According to ML-r2SCAN meta-GGA, amorphous Co85Si15 (remark: a learned potential made the glass) has a density of 8.24 g/cm³.
According to ML-r2SCAN meta-GGA, non-crystalline Ta59B24Fe17 (remark: a learned potential made the glass) has a density of 14.18 g/cm³.
At the ML-r2SCAN meta-GGA level, amorphous Fe91N6Ir3 (remark: a learned potential made the glass) shows a density of 7.96 g/cm³.
At the ML-r²SCAN+rVV10 level, Al0.36Zr0.36Si0.28O1.35N0.32 glass (remark: a learned potential made the glass) shows a density of 3.93 g/cm³.
According to ML-r2SCAN meta-GGA, non-crystalline Zr37Co35B28 (remark: a learned potential made the glass) has a density of 7.07 g/cm³.
According to ML-r²SCAN+rVV10, Nb2O5-TiO2-HfO2-ZrO2 glass (molar ratio 49.3:25.4:14.9:10.4) (remark: a learned potential made the glass) has a density of 4.77 g/cm³.
According to ML-r2SCAN meta-GGA, non-crystalline Fe42Si26Mo25Sc7 (remark: a learned potential made the glass) has a density of 7.00 g/cm³.
According to ML-r²SCAN+rVV10, HfO2-Ta2O5-Al2O3 glass (molar ratio 91.3:6.5:2.2) (remark: a learned potential made the glass) has a density of 9.19 g/cm³.